Estimates, from a fitted model

# ML-estimated fundamental gap [eV]; ML-estimated formation enthalpy [eV/at.]; ML-estimated shear modulus G [GPa]
Al0.6B0.4As, 1.80 -0.30 59
CdSn2SbSe2I5, 1.66 -0.45 9
La2CoYO6, 1.79 -3.20 67
CsInW2O6, 1.33 -2.04 52
H1.75Cl0.25, 10.21 0.04 2.0
Cs2V0.06Ti0.94Cl6, 2.04 -2.09 6.3
KNb0.9Ta0.1O3 [Amm2], 3.33 -2.80 56
K2P, 0.95 -0.48 10